Learned estimates of DFT results for known or invented materials:

- Co4Ga3Al [P4/mmm]: ML-r2SCAN ρλ product along the best axis 13.1 ×10⁻¹⁶ Ω m²
- BaY2Al4 [Immm, No. 71]: ML-r2SCAN elastic modulus c66 52.3 GPa
- HfCo3B2 [Fm-3m]: ML-r2SCAN spectral position of the reflectivity minimum 423 nm
- Sr2Cu2MgO2Se2 [I4/mmm, No. 139]: ML-r2SCAN highest lattice vibrational frequency 565 1/cm
- NASICON-type RbSn2(PO4)3: ML-r²SCAN with spin–orbit coupling conduction-band spin splitting 0.0 meV
- P6/mmm SrPd5(0001) on Fm-3m SrS(100): ML-r²SCAN+rVV10 smallest cross-interface atomic separation 2.41 angstrom
- Si15Mo3O14 [Cm, No. 8]: ML-r²SCAN with spin–orbit coupling VB spin splitting 0.23 meV
- BaMnSb2 [P4/nmm, No. 129]: ML-r²SCAN+rVV10 imaginary part of the dielectric function at 633 nm 6.5
- BaBiAlS4 [P21/m, No. 11]: ML-r²SCAN shifted to the HSE06 gap E_onset (direct absorption, α = 10/μm) 3.24 eV
- Ba2Mg7 [R-3m, No. 166]: ML-r2SCAN lowest volume plasmon energy Ep 9.1 eV
- Fe3CoOs4 [Amm2, No. 38]: ML-r2SCAN elastic modulus c66 155.7 GPa
- Ba6Mn6Al21Fe2Pt3 [P4mm, No. 99]: ML-r2SCAN volume-normalized absorption cross section of a small nanosphere in water (400–700 nm) 16.5 μm²/μm³
- Hg3TlBi [P-1, No. 2]: ML-r²SCAN+rVV10 ρλ product along the best axis 15.3 ×10⁻¹⁶ Ω m²
- LaNiSb2 [Cmcm, No. 63]: ML-r2SCAN vF,rms 5.39 ×10⁵ m/s
- Hf2FeB6 [P6/mmm, No. 191]: ML-r2SCAN reflectivity at 450 nm 45.1 %
- Pb3CaMn2FeO10 [I4mm, No. 107]: ML-r2SCAN absolute DOS spin polarization at EF 66.0 %